Estimated by a model fitted to DFT

Formula	Functional	Remark	Work of separation [J/m²]
Pt(001) on Al-ended Ti2AlN(0001) (211 MAX structure)	ML-estimated r2SCAN+rVV10	this method has passed no lab check, and failed one on pairs that react	5.45
Pm-3m ScAl3(111) on R-3m AgScO2(0001)	ML-estimated r2SCAN+rVV10	this method failed a lab check: work of separation	1.97
Cu (111) (Fm-3m)/BaTiO3 (100) (Amm2) junction	ML-estimated r2SCAN+rVV10	this method failed a lab check: work of separation	1.16
MgPd (110) (Pm-3m)/Bi2Te3 (0001) (R-3m) junction	ML-estimated r2SCAN+rVV10	this method failed a lab check: work of separation	0.92